ZnPd2F6 (Pmm2, #25) / ML-HSE06 / estimated electronic band gap 3.03 eV
LaBe3H9 (C222_1, #20) / ML-DD-r²SCANH with spin-orbit coupling / estimated electronic band gap 5.41 eV
ScAlSiO5 (R3, #146) / ML-HSE06 / estimated electronic band gap 6.34 eV
C7H5LaO7S (P-1, #2) / ML-evGW0 / estimated electronic band gap 6.06 eV